{"compound": "CaPd", "space_group": "Cmcm", "method": "ML-r2SCAN", "shear modulus G [GPa]": 22.4}
{"compound": "FrCuAmS3", "space_group": "Pm-3m", "method": "ML-r²SCAN+rVV10", "shear modulus G [GPa]": 23.9}
{"compound": "Cr2FeTe", "space_group": "C2/m", "method": "ML-r2SCAN", "shear modulus G [GPa]": 31.3}
{"compound": "FrTl15Sb4", "space_group": "P4/mmm", "method": "ML-r²SCAN+rVV10", "shear modulus G [GPa]": 9.0}